Calculated results with some random noise added

Q: What does approximate HSE06 give for Y on Hf moving with a neighbouring V_Hf with charge -5 in HfO2 in P21/c (monoclinic) (remark: The guest and the vacancy have formal charges of one sign, so they may repel, and be kept together only by the definition)?
A: The activation energy for migration (along [0 0 1]) is 3.15 eV.

Q: What does approximate HSE06 give for a silicon atom occupying a carbon site paired with a F_i interstitial in 4H-SiC?
A: The charge-neutral pair binding energy is 2.07 eV.

Task: estimate the approximate HSE06 result for Ge on the C sublattice paired with substitutional Al on the C site at nearest-neighbour distance in C in Fd-3m.
Answer: defect-pair binding energy for Al_C(0) + Ge_C(0) → Al_C–Ge_C(0) -1.14 eV

Q: What does approximate HSE06 give for a V_O vacancy in cubic Sc2O3?
A: The +1/0 thermodynamic level (from VBM) is 4.85 eV.

Task: estimate the approximate HSE06 result for La on the Zr sublattice adjacent to H at an interstitial site in monoclinic ZrO2 in P21/c.
Answer: binding energy (positive if they attract) (La_Zr(-1) + H_i(-1) → La_Zr–H_i(-2)) 0.11 eV

Q: What does approximate HSE06 give for H at an interstitial site and one Ga atom in place of a host Ge atom side by side in rutile GeO2?
A: The defect-pair binding energy for Ga_Ge(-1) + H_i(+1) → Ga_Ge–H_i(0) is 0.41 eV.

Q: What does approximate HSE06 give for Mo_int, q = +2 in YF3 in Pnma (orthorhombic, unpaired electrons: 2)?
A: The migration enthalpy (along [0 1 0]) is 1.7 eV.

Q: What does approximate HSE06 give for the -3 state of Y_La–V_La pair in La2O3 in P-3m1 (hexagonal)?
A: The migration barrier (within the (0 0 1) plane) is 1.88 eV.

Task: estimate the approximate HSE06 result for a Zn_Y substitution in C-type Y2O3 (remark: some electrons of Zn_Y(-3) may be the host's own).
Answer: -1/-3 level relative to the VBM 5.44 eV

Task: estimate the approximate HSE06 result for Si on N's site next to a vacancy of N in β-Si3N4 in P63/m.
Answer: energy released by the reaction Si_N(+1) + v_N(-1) → Si_N–v_N(0) 2.38 eV

Task: estimate the approximate HSE06 result for a complex of B occupying one Ga site and a single B atom replacing Ga at nearest-neighbour separation in zinc-blende GaAs.
Answer: binding energy (Fermi level at mid-gap) -0.41 eV

Task: estimate the approximate HSE06 result for the C_Al-V_O complex in α-Al2O3 (remark: C_Al–v_O(+3) may not be converged; C_Al–v_O can rearrange into a lower defect).
Answer: binding energy (attraction positive) for C_Al(+1) + v_O(+2) → C_Al–v_O(+3) 1.01 eV

Q: What does approximate HSE06 give for the Mn-on-Ga substitution as a nearest neighbour of Mg substituting for Ga in wurtzite GaN?
A: The E(+1/0) − E_VBM is 0.64 eV.

Q: What does approximate HSE06 give for interstitial Au, q = +1 in BN in P63/mmc (hexagonal)?
A: The kinetic barrier to long-range diffusion (within the (0 0 1) plane) is 0.08 eV.

Q: What does approximate HSE06 give for As on B's site next to a vacancy of B in cubic BAs in F-43m?
A: The energy released by the reaction As_B(+1) + v_B(-1) → As_B–v_B(0) is 1.63 eV.

Q: What does approximate HSE06 give for a single Si atom replacing In and one H atom in an interstitial position on neighbouring sites in bixbyite In2O3?
A: The binding energy of the +2 complex is 0.36 eV.

Task: estimate the approximate HSE06 result for Hf on the Si sublattice adjacent to the Mg-on-Si substitution in alpha-quartz SiO2 (remark: the host may rearrange around Hf_Si–Mg_Si(0)).
Answer: 0/-1 thermodynamic level (from VBM) 3.9 eV

Q: What does approximate HSE06 give for Ca on La's site next to Ca on La's site in rhombohedral LaAlO3?
A: The binding energy associated with Ca_La(-1) + Ca_La(-1) → Ca_La–Ca_La(-2) is -0.2 eV.

Q: What does approximate HSE06 give for a Sn atom occupying a Ga site beside S in place of one O atom in beta-Ga2O3?
A: The +3/+1 level relative to the VBM is 0.73 eV.

Task: estimate the approximate HSE06 result for the N_P-Si_Ga pair in zinc-blende GaP.
Answer: binding energy for E_F pinned at the valence band's top -0.34 eV

Q: What does approximate HSE06 give for a complex of yttrium replacing an aluminum atom and a vacancy on the aluminum site in wurtzite AlN in P63mc (remark: Y_Al–v_Al(+1) can rearrange into a lower defect; Y_Al–v_Al can rearrange into a lower defect; the host may rearrange around Y_Al–v_Al(+1))?
A: The transition level below conduction band (+1/0) is 4.6 eV.

Task: estimate the approximate HSE06 result for the first-neighbour pair formed by the Na-on-Zn substitution and the Ga_Zn substitutional defect in B4 ZnO (remark: a level of Na_Zn may be missing).
Answer: binding energy for E_F pinned at mid-gap 0.52 eV

Task: estimate the approximate HSE06 result for the Au_Si-Na_i complex in Si-I.
Answer: energy of the +1/0 transition above the valence band top 0.55 eV

Task: estimate the approximate HSE06 result for a nearest-neighbor pair of a F vacancy and the F vacancy in CaF2 in Fm-3m.
Answer: pair binding energy at total charge 0 0.49 eV

Task: estimate the approximate r2SCAN result for the Au_Nb–V_Nb complex in Nb (bcc).
Answer: activation energy for migration (in all three dimensions) 1.22 eV

Q: What does approximate HSE06 give for substitutional La on the Sr site with a vacancy on the Sr sublattice as its nearest neighbour in tetragonal SrTiO3 (remark: sensitive to the host's soft mode; the perfect host can distort, which the reference lacks; the host may rearrange around v_Sr(0))?
A: The binding energy in the neutral charge state is 2.3 eV.

Task: estimate the approximate r2SCAN result for Fe migration by the interstitial mechanism in ZnSe in F-43m (zinc-blende, charge +1, unpaired electrons: 3) (remark: The search reached its limit of time before it had tried every likely hop, so a lower path is likelier than usual).
Answer: migration energy (in all three dimensions) 0.6 eV

Q: What does approximate HSE06 give for W occupying one In site with a vacancy on the Zn sublattice as its nearest neighbour in InGaZnO4 in P2/m (an ordered alloy)?
A: The +1/0 thermodynamic level (from VBM) is 2.86 eV.

Task: estimate the approximate HSE06 result for the -2 state of W on the Sn site paired with a Sn vacancy in rutile SnO2.
Answer: rate-limiting migration barrier (along [0 0 1]) 3.91 eV

Q: What does approximate HSE06 give for substitutional Na on the Mg sublattice next to a missing O atom in rock-salt MgO?
A: The association energy for Na_Mg(-1) + v_O(0) → Na_Mg–v_O(-1) is 0.36 eV.

Q: What does approximate HSE06 give for P at a site normally held by Te immediately neighbouring As on the Te sublattice in zinc-blende CdTe in F-43m (remark: a lower state of As_Te–P_Te(+1) may be missing)?
A: The +1/-2 level, VBM-referenced is 1.33 eV.

Task: estimate the approximate HSE06 result for the nearest-neighbour pair of substitutional P on the Si site and the Al-on-Si substitution in Si2N2O in Cmc21.
Answer: complex binding energy for total charge -2 -0.1 eV